Surrogate-model predictions

Crystal & Symmetry & System & Functional & Remark & Result \\
\hline
InGaZnO$_4$ & No. 10 & Be$_\text{Ga}$-Sb$_\text{Zn}$ pair, chemically ordered alloy & surrogate HSE & - & complex binding energy for Fermi level at the conduction band minimum (positive if bound) 0.63 eV \\
diamond-cubic Ge & No. 227 & Te$_\text{Ge}$-F$_\text{i}$ pair & ML-estimated HSE & - & complex binding energy for neutral pair from neutral constituents (positive if bound) 1.54 eV \\
ordered Hf$_{0.5}$Zr$_{0.5}$O$_2$ & No. 7 & Ca$_\text{Zr}$-O$_\text{Hf}$ pair, chemically ordered alloy & surrogate HSE & shallow levels aren't counted & (0/1-) CTL above the VBM 1.49 eV \\
wurtzite GaN & No. 186 & Co$_\text{i}$-H$_\text{i}$ pair & ML-predicted HSE & - & complex binding energy for Fermi level in the middle of the gap (positive if bound) -0.02 eV \\
3C-GaP & - & complex of a nitrogen dopant on a phosphorus site and a vanadium interstitial defect & ML-estimated HSE & - & complex binding energy for Fermi level at the valence band maximum (positive if bound) 0.25 eV \\
diamond cubic Si & - & B$_\text{Si}$-Li$_\text{Si}$ pair & ML-predicted HSE & - & complex binding energy for (B$_\text{Si}$-Li$_\text{Si}$)[0] formed from B$_\text{Si}$[1-] + Li$_\text{Si}$[1+] (positive if bound) 0.81 eV \\
4H-SiC & - & Au$_\text{C}$-C$_\text{i}$ pair & ML-predicted HSE & shallow levels aren't counted & (1-/2-) CTL below the CBM 0.23 eV \\
CaF$_2$ & No. 225 & Hf$_\text{Ca}$-Cu$_\text{i}$ pair & estimated HSE & - & complex binding energy for Fermi level at the conduction band minimum (positive if bound) 0.53 eV \\
In$_2$O$_3$ & No. 206 & interstitial silicon diffusion, bixbyite, 2+ charge state & surrogate r²SCAN & - & migration barrier 1.65 eV \\
monoclinic HfO$_2$ & - & In$_\text{Hf}$-O$_\text{i}$ pair & ML-estimated HSE & shallow levels aren't counted & (2+/1+) CTL above the VBM 0.34 eV \\
C & Fd-3m & Ti migration by the interstitial mechanism, diamond-cubic, charge +2 & estimated r²SCAN & - & migration barrier 1.43 eV \\
wurtzite ZnO & - & N$_\text{O}$-Sc$_\text{Zn}$ pair & ML-HSE & - & complex binding energy for neutral pair from neutral constituents (positive if bound) 1.89 eV \\